Estimates, from a fitted model

# ML-estimated elastic constant C11 [GPa]; ML-estimated total thermal conductivity [W/m·K]; ML-estimated Young modulus [GPa]; ML-estimated bulk modulus [GPa]
Mg0.99Cu0.01H2O2 157 15.1 90 39.9
Zr3SeO9 (P-3) 268 3.21 170 152
Rb6LiSn3F19 45.2 1.55 33 24.4
Dy1.8Tb0.2Zr2O7 308 1.68 230 172
Sr0.04Ca0.96H2O2 (P-3m1) 99 12.1 51 33.0
Ta0.25Nb0.75 249 44.1 110 173
Ca2Mg 42.4 66 33 24.3
MnGeO4 337 11.3 240 149
NiB2 377 49.6 290 241
RbCaCl3 52 1.56 31 23.7
CaIF 66 2.33 36 24.4
Mo3Sb5.69Te1.31 178 3.83 150 111
Ti0.62V0.38 146 13.4 80 118
Zn0.8Co0.2F2 136 3.03 100 105
Ca0.9Cu0.1O 205 5.9 170 118
Mo0.4Co0.6 346 14.2 270 245
V0.79Cr0.21 252 31.9 120 170
Sr3NbF11 84 1.27 71 49.5
PCl5 13.6 1.23 11 7.5
ZnNi2O4 238 7.2 150 189
Co2S (Fm-3m) 233 4.58 180 159
W0.1Mo0.9 476 130 350 273
Eu3Y3GaP6 132 2.24 100 69
Ce3Co29Ni4B10 293 6.3 250 202